Task: estimate the ML-r2SCAN+rVV10 result for the Rh(111)–matlockite-type LaOBr(001) interface (remark: this method failed a lab check).
Answer: interfacial cleavage energy 0.6 J/m^2